CrCdSe2 (P-4m2, #115) | ML-r2SCAN+rVV10 | elastic tensor component C44 12.7 GPa
FeY2SiO8 (Cmmm, #65) | ML-r2SCAN meta-GGA | elastic tensor component C44 56.6 GPa
Zn2AcGeN (Cmcm, #63) | ML-r2SCAN meta-GGA | elastic tensor component C44 50.6 GPa
Al3NiMg2 (P6_3/mmc, #194) | ML-r2SCAN meta-GGA | elastic tensor component C44 60.3 GPa
Al2Au4MgSc (R-3m, #166) | ML-r2SCAN meta-GGA | elastic tensor component C44 26.8 GPa
CoPtGeAs (P3m1) | ML-r2SCAN meta-GGA | elastic tensor component C44 64.6 GPa
TaSnCrO6 (P-31c, #163) | ML-r2SCAN+U | elastic tensor component C44 123.8 GPa
ThLiRbTe3 (Cmcm, #63) | ML-r2SCAN+rVV10 | elastic tensor component C44 6.2 GPa
ZnMg3BaTe5 (P2_13, #198) | ML-r2SCAN+rVV10 | elastic tensor component C44 12.8 GPa
AgCu2Cr2K3F14 (Imma, #74) | ML-r2SCAN+U | elastic tensor component C44 25.2 GPa
Th2Sb2Te3Se2O18 (Cm, #8) | ML-r2SCAN meta-GGA | elastic tensor component C44 29.2 GPa
Pd3ZrGe2 (P6_3/mmc, #194) | ML-r2SCAN meta-GGA | elastic tensor component C44 47.3 GPa
ZrHf2Ba3O9 (P-3m1, #164) | ML-r2SCAN meta-GGA | elastic tensor component C44 102.1 GPa
Sr2CuMnSe5 (Cmc21) | ML-r2SCAN meta-GGA | elastic tensor component C44 16.8 GPa
Dy3La2Al3O12 (Ia-3d) | ML-r2SCAN meta-GGA | elastic tensor component C44 74.1 GPa
Ba2Cu2Ta2Te2O13 (C2/c) | ML-r2SCAN meta-GGA | elastic tensor component C44 38.7 GPa
Sc3Lu2Tb5S10 (Pmm2, #25) | ML-r2SCAN meta-GGA | elastic tensor component C44 54.4 GPa
Al12Rh3MgSr4 (Im-3m, #229) | ML-r2SCAN meta-GGA | elastic tensor component C44 45.7 GPa
YZn4Rh3La2 (P-4m2, #115) | ML-r2SCAN meta-GGA | elastic tensor component C44 22.7 GPa
AgZr3S6 (R-3) | ML-r2SCAN meta-GGA | elastic tensor component C44 12.4 GPa
Al2CrSi3SnRu5 (P1, #1) | ML-r2SCAN meta-GGA | elastic tensor component C44 112.1 GPa
GaY7N5 (P6_3/mmc, #194) | ML-r2SCAN meta-GGA | elastic tensor component C44 72.3 GPa
Ti3NbGa2 (Cmmm) | ML-r2SCAN meta-GGA | elastic tensor component C44 90.1 GPa
AlZn4Sc5 (P4/mmm, #123) | ML-r2SCAN meta-GGA | elastic tensor component C44 80.6 GPa
In6Ni4Sr (I-42m, #121) | ML-r2SCAN meta-GGA | elastic tensor component C44 46.6 GPa
Mg3Zr2NbP6 (C2/m) | ML-r2SCAN meta-GGA | elastic tensor component C44 71.2 GPa
Sn3AlLa12 (P4/mmm, #123) | ML-r2SCAN meta-GGA | elastic tensor component C44 27.6 GPa
Ta5Si8Tc2Pd3 (Pnma) | ML-r2SCAN meta-GGA | elastic tensor component C44 107.2 GPa
GaCuPtMn (F-43m, #216) | ML-r2SCAN meta-GGA | elastic tensor component C44 81.2 GPa
Al2MgPd3La2 (P3m1, #156) | ML-r2SCAN meta-GGA | elastic tensor component C44 25.2 GPa
CoFe2As2 (P3m1, #156) | ML-r2SCAN meta-GGA | elastic tensor component C44 40.8 GPa
Sr2Nb2O7 (Immm) | ML-r2SCAN meta-GGA | elastic tensor component C44 66.8 GPa